Estimates for ideal, clean interfaces

Cmc2_1 Al4CO4 (110) grown on R-3 MgTiO3 (0001)
functional: ML-predicted r²SCAN+rVV10
work of separation: 1.75 J m⁻²

F-43m BAs (110) grown on P6_3/mmc BaAgSb (0001)
functional: ML-predicted r²SCAN+rVV10
work of separation: 0.59 J m⁻²

Pnma GeSe (100) grown on F-43m AlSb (111)B
functional: ML-predicted r²SCAN+rVV10
work of separation: 0.65 J m⁻²

P6_222 TaGe2 (10-10) grown on Pm-3m Ni3Si (110)
functional: ML-predicted r²SCAN+rVV10
work of separation: 4.44 J m⁻²

Ni (001) on a VSi-terminated V3Si (001) substrate
functional: ML-predicted r²SCAN+rVV10
remark: this method has passed no lab check, and failed one on pairs that react
work of separation: 4.91 J m⁻²

I4/mmm Pt2Si (101) grown on I-42d CuInS2 (101)
functional: ML-predicted r²SCAN+rVV10
remark: this method failed a lab check: work of separation
work of separation: 1.38 J m⁻²

P21212 Pd7Se4(100) on R-3c Ti2O3(01-12)
functional: ML-predicted r²SCAN+rVV10
work of separation: 1.88 J m⁻²

P6222 NbGe2(10-10) on Fd-3m MgCu2(110)
functional: ML-predicted r²SCAN+rVV10
work of separation: 3.14 J m⁻²

Fm-3m Al(111) on P-3m1 CaMg2Bi2(10-11)
functional: ML-predicted r²SCAN+rVV10
remark: this method failed a lab check: work of separation
work of separation: 0.66 J m⁻²

R-3 TiNb3O6 (10-11) grown on C2/m AlNbO4 (110)
functional: ML-predicted r²SCAN+rVV10
work of separation: 2.66 J m⁻²

P6_3/mmc AlTi4N3 (0001) grown on P6_222 TaGe2 (0001)
functional: ML-predicted r²SCAN+rVV10
work of separation: 5.46 J m⁻²

Im-3m Ir3Ge7 (110) grown on Fd-3m MgSc2S4 (110)
functional: ML-predicted r²SCAN+rVV10
remark: this method failed a lab check: work of separation
work of separation: 1.03 J m⁻²

P-42_1c Pd4Se (110) grown on I4/m Ti5Te4 (110)
functional: ML-predicted r²SCAN+rVV10
work of separation: 2.21 J m⁻²

Fm-3m Pt (111) grown on Ia-3 In2O3 (100)
functional: ML-predicted r²SCAN+rVV10
remark: this method failed a lab check: work of separation
work of separation: 1.66 J m⁻²

Pm-3m MgAg (110) grown on C2/m Sc2Si2O7 (010)
functional: ML-predicted r²SCAN+rVV10
remark: this method failed a lab check: work of separation
work of separation: 1.1 J m⁻²

Pm-3m LuMg (110) grown on I4/mcm W2B (211)
functional: ML-predicted r²SCAN+rVV10
work of separation: 3.71 J m⁻²

P6_3/mmc ZrNi3 (10-10) grown on Fm-3m YB12 (100)
functional: ML-predicted r²SCAN+rVV10
work of separation: 4.51 J m⁻²

Cu (001) on a TiB (210) substrate
functional: ML-predicted r²SCAN+rVV10
remark: this method has passed no lab check, and failed one on pairs that react
work of separation: 3.65 J m⁻²

Fm-3m ScSe (100) grown on Pnma Ru4Si3 (001)
functional: ML-predicted r²SCAN+rVV10
work of separation: 2.47 J m⁻²

Pnma Cr3C2 (001) grown on F-43m AlAs (110)
functional: ML-predicted r²SCAN+rVV10
remark: this method failed a lab check: work of separation
work of separation: 2.92 J m⁻²

I4_1/amd MoB (001) grown on Pa-3 RuSe2 (100)
functional: ML-predicted r²SCAN+rVV10
remark: this method failed a lab check: work of separation
work of separation: 1.86 J m⁻²

I-43d Y2C3(110) on Fm-3m RbBr(100)
functional: ML-predicted r²SCAN+rVV10
remark: this method failed a lab check: work of separation
work of separation: 0.57 J m⁻²

Pm-3m BaZrO3 (100) grown on P6_3/mmc YCuO2 (11-20)
functional: ML-predicted r²SCAN+rVV10
work of separation: 1.69 J m⁻²

Pm-3m SrMg (110) grown on Im-3m Li (110)
functional: ML-predicted r²SCAN+rVV10
work of separation: 0.95 J m⁻²